Machine-learning estimates for materials that may not exist:

1. SrTiSi(001) slab [#62]: ML-DFT-r2SCAN work function 2.35 eV
2. Fe3GaGe5(100) slab [#31]: ML-DFT-r2SCAN work function 4.56 eV